# ML estimates for known or invented materials (not first-principles results)

ML-r²SCAN+rVV10 predicts that Na(110) on SiO₂(10-10) [P3₁21] (remark: this method failed a lab check) has a work of separation of 2.1 J/m².

ML-r²SCAN+rVV10 predicts that Im-3m Mo(100) on Pnma Ca2GeO4(100) (remark: this method failed a lab check) has a work of separation of 1.2 J/m².